* Be3Si5 on an AlP(110) substrate: ML-r²SCAN interface energy per unit area 0.93 J/m2
* Pna21 BiInO3(100) deposited on I4/mmm Bi2O2Se(103): ML-r²SCAN+rVV10 with HSE06 band edges VBO (BiInO3 − Bi2O2Se) -1.12 eV
* Pm-3m BaZrO3(100) deposited on Pnnm InS(010): ML-r²SCAN+rVV10 with HSE06 band edges VBO (BaZrO3 − InS) -1.17 eV
* LiGa3As2Se2 (Cmcm, #63): ML-r²SCAN+rVV10 isotopically pure average lattice thermal conductivity at 300 K (r2SCAN, BTE) 11.9 W/m-K
* TlTaS3 (Pnma), P on S's site, in the growth that favours it most: ML-r²SCAN with HSE06 band edges (remark: further charges may be stable) midgap formation energy 1.32 eV
* Y2H3F (211) surface (Pn-3m, #224): ML-r²SCAN E_surf 0.90 J/m2
* amorphous Sn0.43Al0.4In0.17O1.72: ML-r²SCAN+rVV10 (remark: a learned potential made the glass) energy of formation from the elements -2.28 eV/atom
* amorphous Si0.72La0.28O1.86: ML-r²SCAN (remark: a learned potential made the glass) form. energy -3.14 eV/atom